crystal & symmetry & theory & result \\
\hline
P-43m Cu3VS4(110) on R-3m Ca2AsI(10-14) & - & ML-r2SCAN+rVV10 with HSE06 band edges & VBO (film − the substrate) -0.75 eV \\
Co7Rh4Ga & Imm2 & ML-r²SCAN & estimated energy band gap 0.00 eV \\